Learned estimates of DFT results (not first-principles results):

Within ML-r²SCAN+rVV10, P19H19FO (#9) is found to have an electron effective mass of 5.0 m_e.
Within ML-HSE06 + SOC, AlAsSb (Sb fraction 0.25)/AlGaAs (Al fraction 0.6875) grown on GaAs0.75Sb0.25(001) (remark: this method failed a lab check) is found to have a VBO (AlAs0.75Sb0.25 − Al0.6875Ga0.3125As) of 0.14 eV.